## (110) monoclinic ZnGaF5 surface (space group C2/c, No. 15), from the bulk band edges
ML-r2SCAN results
IP: 9.86 eV

## Sb8Se9O3 (space group P-1), (01-1) surface, from the bulk band edges
ML-HSE06 results
IP: 5.64 eV

## (001) orthorhombic HfP2S7 surface (space group Fddd, No. 70), from the bulk band edges
ML-r2SCAN+rVV10 results
IP: 6.54 eV

## Péligot's salt (potassium chlorochromate), (001) slab, from the bulk band edges
ML-r2SCAN results
IP: 8.04 eV

## (001) triclinic Lu2Zr2O7 surface (space group P-1, No. 2), from the bulk band edges
ML-HSE06 results
IP: 7.35 eV

## (001) triclinic BaAs2Cl12 surface (space group P-1, No. 2), from the bulk band edges
ML-r2SCAN+rVV10 results
IP: 7.69 eV

## (111) tetragonal Mn6GePo4 surface (space group P4/n, No. 85), from the bulk band edges
ML-HSE06 results
IP: 4.85 eV

## (01-15) rhombohedral ZnGaAsS surface (space group R3m, No. 160), from the bulk band edges
ML-HSE06 results
IP: 5.49 eV

## (01-12) rhombohedral Sc2SnTe4 surface (space group R-3m, No. 166), from the bulk band edges
ML-HSE06 results
IP: 4.88 eV

## Sr2TaO3N (space group Cc), (22-1) surface, from the bulk band edges
ML-r2SCAN results
IP: 4.13 eV

## (110) cubic RuSn surface (space group P213, No. 198), from the bulk band edges
ML-r2SCAN results
IP: 4.75 eV

## HgGaSi2O6 (space group C2/c), (110) surface, from the bulk band edges
ML-r2SCAN results
IP: 6.96 eV